| formula | symmetry | method | universal anisotropy index |
|---|---|---|---|
| cubic Nb3N4 | I-43m | ML-r²SCAN | 0.107 |
| trigonal RaSiTeO6 | P-31c | ML-r²SCAN | 1.69 |
| monoclinic PtRh2Ge4 | C2/m | ML-r²SCAN | 1.02 |
| tetragonal W17Ta5Ge2 | P4mm | ML-r²SCAN | 0.137 |
| Ca2Zr3Sn3F22 | C2 | ML-r²SCAN | 1.69 |
| rhombohedral SrGeB2O6 | R-3 | ML-r²SCAN | 2.03 |
| rhombohedral YEr8Eu7Te16 | R-3m | ML-r2SCAN+rVV10 | 2.10 |
| cubic SnPtCoMn | F-43m | ML-r²SCAN | 1.39 |
| monoclinic Ag6GaYSeO5 | Cm | ML-r²SCAN | 2.13 |
| monoclinic Hf6H12F6O8Se4Sr | C2/c | ML-r2SCAN+rVV10 | 1.65 |
| rhombohedral Ti3RuCu2S8 | R-3m | ML-r²SCAN | 0.156 |
| rhombohedral TaOsCu2O6 | R-3 | ML-r2SCAN+U | 0.99 |
| orthorhombic InFe2Y2 | Cmmm | ML-r²SCAN | 0.76 |
| Co2Ge | P63/mmc | ML-r²SCAN | 0.78 |
| monoclinic AuIn2Zn3Sr3Ba | C2 | ML-r²SCAN | 0.68 |
| tetragonal MnCl2C2 | P4/mbm | ML-r²SCAN | 4.6 |
| Ba3P2Te6 | C2/c | ML-r2SCAN+rVV10 | 0.83 |
| orthorhombic Rb4OI | Cmcm | ML-r2SCAN+rVV10 | 1.69 |
| tetragonal Y4SiSn2SbAu4 | P4/mmm | ML-r²SCAN | 0.35 |
| C14H32Bi2O8P2 | P-1 | ML-r2SCAN+rVV10 | 1.88 |
| monoclinic Ni7Co | P21/m | ML-r²SCAN | 0.67 |
| tetragonal Al3Cu2Ti | P4/mmm | ML-r²SCAN | 0.98 |
| rhombohedral Sn2Tm10Ge3Te5 | R-3m | ML-r2SCAN+rVV10 | 0.67 |
| Ca7Ge2NbC9 | P21/m | ML-r²SCAN | 1.35 |